Rough figures, taken from calculations and perturbed at random.

The approximate r2SCAN+rVV10 with HSE06 band edges functional places the E_c(IrSb₃) - E_c(Mg₂Si) for a skutterudite IrSb₃ (110)/cubic Mg₂Si (110) junction at 0.28 eV.
The short answer is that the approximate r2SCAN+rVV10 with HSE06 band edges E_c(GeTe) - E_c(ZnTe) for Fm-3m GeTe(110) on F-43m ZnTe(110) is about -1.45 eV.
If approximate r2SCAN+rVV10 with HSE06 band edges is used for an orthorhombic perovskite CaMnO₃ (010)/rhombohedral NdAlO₃ (01-12) junction (remark: 4f levels left out), the resulting E_c(CaMnO₃) - E_c(NdAlO₃) is about -4.31 eV.
The approximate r2SCAN+rVV10 with HSE06 band edges result for the E_c(RbIO₃) - E_c(BaTiO₃) of a rhombohedral RbIO₃ (11-20)/tetragonal BaTiO₃ (110) junction is 0.03 eV.
When R-3c LaAlO3(11-20) on F-43m CdSe(110) is treated with approximate r2SCAN+rVV10 with HSE06 band edges, the E_c(LaAlO₃) - E_c(CdSe) is 2.17 eV.
For a rhombohedral KPrO₂ (0001)/t-HfO₂ (101) junction (remark: 4f levels left out), we find the approximate r2SCAN+rVV10 with HSE06 band edges E_c(KPrO₂) - E_c(HfO₂) to be about 4.2 eV.
This section concerns a cubic ZnAl₂O₄ (100)/tetragonal Ba₂SnO₄ (001) junction, whose E_c(ZnAl₂O₄) - E_c(Ba₂SnO₄) in approximate r2SCAN+rVV10 with HSE06 band edges is -0.37 eV.
The approximate r2SCAN+rVV10 with HSE06 band edges functional places the E_c(Cu₂ZnSiTe₄) - E_c(MgO) for a tetragonal Cu₂ZnSiTe₄ (001)/B1 MgO (100) junction at about -2.71 eV.
The value we adopt for the approximate r2SCAN+rVV10 with HSE06 band edges E_c(CuAlO₂) - E_c(SrTiO₃) of P63/mmc CuAlO2(10-10) on Pm-3m SrTiO3(100) is about 1.35 eV.
The approximate r2SCAN+rVV10 with HSE06 band edges E_c(Ta₃N₅) - E_c(BaMoO₄) for an anosovite-type Ta₃N₅ (001)/tetragonal BaMoO₄ (101) junction is 0.47 eV.
The table lists the approximate r2SCAN+rVV10 with HSE06 band edges E_c(TiO₂) - E_c(BaPdS₂) for a TiO₂ (101) (P4₂/mnm)/orthorhombic BaPdS₂ (010) junction as 0.5 eV.
[approximate r2SCAN+rVV10 with HSE06 band edges] The E_c(BaGeO₃) - E_c(SrO) for a high-temperature BaGeO₃ (001)/cubic SrO (100) junction is about -1.71 eV.
In the case of a cubic PbSe (100)/tetragonal BiOCl (001) junction, the E_c(PbSe) - E_c(BiOCl) from approximate r2SCAN+rVV10 with HSE06 band edges is 0.89 eV.
This section concerns F-43m GaP(110) on C2/m SrBi2O4(100), whose E_c(GaP) - E_c(SrBi₂O₄) in approximate r2SCAN+rVV10 with HSE06 band edges is -0.48 eV.
We consider a monoclinic BiVO₄ (010)/ferroelectric orthorhombic HfO₂ (100) junction, for which the approximate r2SCAN+rVV10 with HSE06 band edges E_c(BiVO₄) - E_c(HfO₂) is about -2.14 eV.
Estimated E_c(BaBiO₃) - E_c(Rb₂Te) for a monoclinic BaBiO₃ (001)/cubic Rb₂Te (111) junction (approximate r2SCAN+rVV10 with HSE06 band edges): about -1.18 eV.
